Estimates, from a fitted model

# ML-estimated bandgap [eV]; ML-estimated total thermal conductivity [W/(m K)]
CaCo0.18Cu2.82Ti4O12: 1.59 3.13
BaBiCuS3: 1.28 0.53
Cl3Cu10Te4: 1.60 0.79
Cs3Sb1.86Yb0.14Br9: 2.39 0.307
Ba3Sb2S6.96Se0.04: 2.15 0.81
Zr0.3886Rh0.2814Se2: 0.94 1.93
Nb0.6P1.4PdO6: 2.17 6.2
KV(HO2)2: 3.33 1.63